Surrogate-model predictions

Compound & System & Method & Remark & Transition level ε(3+/2+) measured from the VBM [eV] \\
\hline
B4 ZnO & defect pair of titanium replacing zinc and interstitial zinc (Ti_{Zn}–Zn_{i}) & ML-estimated HSE06 & shallow levels aren't counted & 1.72 \\